Output of a DFT surrogate for possibly hypothetical materials (not first-principles results).

We ran ML-r2SCAN on BaZn2(PO4)2 [P-3m1, #164] and found that its energy difference between the first and second conduction bands is 1.76 eV.

We ran ML-r2SCAN on Ca9Mg3Au2N6Cl4 [Cc] and found that its energy difference between the first and second conduction bands is 0.09 eV.

When BaZn2As2O8 [P-3] is calculated with ML-r2SCAN, the energy difference between the first and second conduction bands is 2.21 eV.

We ran ML-r2SCAN on neodymium niobate (NdNbO4) [C2/c, #15] and found that its energy difference between the first and second conduction bands is 0.12 eV.

We ran ML-r2SCAN on LaAgOSe [P4/nmm, #129] and found that its energy difference between the first and second conduction bands is 1.08 eV.

We ran ML-r2SCAN+rVV10 on Rb2GeP2 [Ibam, #72] and found that its energy difference between the first and second conduction bands is 0.24 eV.

When Cs3KTe2Se2S2 [Pnnm, #58] is calculated with ML-r2SCAN+rVV10, the energy difference between the first and second conduction bands is 0.06 eV.

When sodium potassium cerium chloride (NaKCeCl6) [P-31c, #163] is calculated with ML-r2SCAN+rVV10, the energy difference between the first and second conduction bands is 0.00 eV.

When cesium thallium niobium sulfide (CsTl2NbS4) [I-42m, #121] is calculated with ML-r2SCAN+rVV10, the energy difference between the first and second conduction bands is 0.13 eV.

We ran ML-r2SCAN+rVV10 on Si26H22Ru4O2 [P-1] and found that its energy difference between the first and second conduction bands is 0.27 eV.

We ran ML-r2SCAN on Ba2VN3 [P-1] and found that its energy difference between the first and second conduction bands is 0.43 eV.

When barium platinate (BaPtO3) [C2/c, #15] is calculated with ML-r2SCAN, the energy difference between the first and second conduction bands is 0.02 eV.